Estimates from a network trained on simulations for real and hypothetical materials (not calculations).

ML-r2SCAN predicts that LiCu(CO3)F in P-1 (temperature: 300 K) has an isotopically pure κph of 3.3 W m⁻¹ K⁻¹.
ML-r2SCAN predicts that Ca2AsF in Pmmn has an average LTC at 300 K excluding isotope scattering, from r2SCAN Boltzmann transport calculations of 5.0 W m⁻¹ K⁻¹.
ML-r2SCAN+rVV10 predicts that Ba4Ca2HgSe4S3 in C2/c (at 300 K) has an isotopically pure κph of 1.33 W m⁻¹ K⁻¹.
ML-r2SCAN+rVV10 gives the cesium lanthanum hafnium sulfide Cs3La3HfS8 in P1 (temperature: 300 K) an isotopically pure κph of 1.21 W m⁻¹ K⁻¹.
ML-r2SCAN predicts that K6SiSnS7 in P21/c (temperature: 300 K) has an isotopically pure κph of 0.44 W m⁻¹ K⁻¹.
ML-r2SCAN+rVV10 predicts that Ag3PSe4 in Pmn21 (at 300 K) has an isotopically pure κph of 0.308 W m⁻¹ K⁻¹.
ML-r2SCAN gives Tl2CuSbS4 in I-4 (temperature: 300) an average LTC at 300 K excluding isotope scattering, from r2SCAN Boltzmann transport calculations of 0.35 W m⁻¹ K⁻¹.
ML-r2SCAN predicts that Sr4Sm4Ga3AlO16 in P1 (temperature: 300 K) has an isotopically pure κph of 2.41 W m⁻¹ K⁻¹.
ML-r2SCAN gives Mn5O6F9 in Fm-3m (temperature: 300 K) an isotopically pure κph of 6.2 W m⁻¹ K⁻¹.
ML-r2SCAN predicts that SrCuScSe3 in P21/m (at 300 K) has an isotopically pure κph of 2.05 W m⁻¹ K⁻¹.
ML-r2SCAN gives the sodium scandium oxide NaScO2 in R-3m (temperature: 300 K) an isotopically pure κph of 12.6 W m⁻¹ K⁻¹.
ML-r2SCAN gives the zirconium tin fluoride ZrSnF6 in R-3 (temperature: 300 K) an isotopically pure κph of 0.89 W m⁻¹ K⁻¹.
ML-r2SCAN+rVV10 gives NaMg2GaS4 in Pmn21 (temperature: 300) an average LTC at 300 K excluding isotope scattering, from r2SCAN Boltzmann transport calculations of 5.5 W m⁻¹ K⁻¹.
ML-r2SCAN gives cobaltite (cobalt arsenide sulfide) an average LTC at 300 K excluding isotope scattering, from r2SCAN Boltzmann transport calculations of 29.1 W m⁻¹ K⁻¹.
ML-r2SCAN gives TlAg24Sb7P2S35 in Cm an average LTC at 300 K excluding isotope scattering, from r2SCAN Boltzmann transport calculations of 0.305 W m⁻¹ K⁻¹.
ML-r2SCAN gives YOF in Pnma (at 300 K) an isotopically pure κph of 6.2 W m⁻¹ K⁻¹.